Estimated by a model fitted to DFT

With surrogate r²SCAN+rVV10, we obtain for a film of Pnma Cr3C2(001) on Im-3m Li(100) a work of separation of 2.06 J/m².
Calculations on a film of Fm-3m LuS(100) on P63/mmc Ru(10-11) with surrogate r²SCAN+rVV10 yield a work of separation of 2.85 J/m².
Calculations on Bi(0001) on NbC(110) (rock salt structure) with surrogate r²SCAN+rVV10 (remark: this method has passed no lab check, and failed one on pairs that react) yield a work of separation of 1.24 J/m².
With surrogate r²SCAN+rVV10, we obtain for a film of P3121 GaPO4(0001) on P63/mmc Na3P(10-10) a work of separation of 2.65 J/m².
Calculations on a film of P63/mcm Zr5Ge3(0001) on Im-3m Ta(100) with surrogate r²SCAN+rVV10 yield a work of separation of 3.47 J/m².
Calculations on Pd(001)/Zr-ended SrZrO3(101) with surrogate r²SCAN+rVV10 (remark: this method failed a lab check: a work of adhesion's change between two substrates) yield a work of separation of 1.5 J/m².
Calculations on a film of P63mc ZnO(10-10) on P21/m V2O5(001) with surrogate r²SCAN+rVV10 yield a work of separation of 0.38 J/m².
With surrogate r²SCAN+rVV10, we obtain for Pnma Cs2S(101) on Pnma TaVO5(100) a work of separation of 0.68 J/m².
Calculations on a film of Im-3m Na(110) on I41/a CaMoO4(112) with surrogate r²SCAN+rVV10 (remark: this method failed a lab check: work of separation) yield a work of separation of 0.79 J/m².
Calculations on a film of Fm-3m TaC(100) on P-3m1 CaO2H2(0001) with surrogate r²SCAN+rVV10 (remark: this method failed a lab check: work of separation) yield a work of separation of 0.51 J/m².
Calculations on a film of Fm-3m Cu(111) on Pbcn Mo2C(010) with surrogate r²SCAN+rVV10 yield a work of separation of 3.78 J/m².
With surrogate r²SCAN+rVV10, we obtain for a film of I41/a CaWO4(001) on I-42m Cu2WS4(001) a work of separation of 0.39 J/m².
Calculations on a film of P63/mmc Ru(0001) on P4/mbm Nb3B2(100) with surrogate r²SCAN+rVV10 yield a work of separation of 5.46 J/m².
Calculations on a film of P6/mmm TaB2(10-12) on Fm-3m Al(100) with surrogate r²SCAN+rVV10 yield a work of separation of 3.01 J/m².
Calculations on P63/mmc NiSb(10-10) on I4/mcm CoSn2(101) with surrogate r²SCAN+rVV10 yield a work of separation of 1.28 J/m².
Calculations on a film of Im-3m Cr(110) on R-3c LaAlO3(10-14) with surrogate r²SCAN+rVV10 (remark: this method failed a lab check: work of separation) yield a work of separation of 1.87 J/m².
Calculations on Cmcm Nb2B3(111) on Pm-3m FeRh(110) with surrogate r²SCAN+rVV10 yield a work of separation of 3.84 J/m².
Calculations on Fm-3m Ca(111) on P21/m Ta2Se3(10-1) with surrogate r²SCAN+rVV10 yield a work of separation of 1.43 J/m².
With surrogate r²SCAN+rVV10, we obtain for a film of P6/mmm MgB2(10-11) on Fm-3m CaSe(100) (remark: this method failed a lab check: work of separation) a work of separation of 0.69 J/m².
Calculations on a film of Im-3m Na(110) on I-42m V3S(101) with surrogate r²SCAN+rVV10 yield a work of separation of 1.14 J/m².
With surrogate r²SCAN+rVV10, we obtain for a film of Fd-3m NdPt2(110) on Fd-3m ZrW2(110) a work of separation of 4.87 J/m².
Calculations on a film of P63/mmc Os(0001) on R-3m Sb2Te2Se(0001) with surrogate r²SCAN+rVV10 (remark: this method failed a lab check: work of separation) yield a work of separation of 1.52 J/m².
With surrogate r²SCAN+rVV10, we obtain for a film of Ibam Ti6Ge5(010) on Cmcm BaCu4S3(010) (remark: this method failed a lab check: work of separation) a work of separation of 1.18 J/m².
With surrogate r²SCAN+rVV10, we obtain for Pm-3m TbZn(110) on C2/m TaTe2(20-1) a work of separation of 1.44 J/m².